Ag2CoSc8 (C2/m) by ML-DFT-r2SCAN => estimated band gap 0.00 eV